# Learned estimates of DFT results for possibly hypothetical materials (not simulated directly)

Task: estimate the ML-r2SCAN meta-GGA result for Mn<sub>3</sub>Sr<sub>4</sub>O<sub>10</sub> in Cmce.
Answer: bulk modulus 119 GPa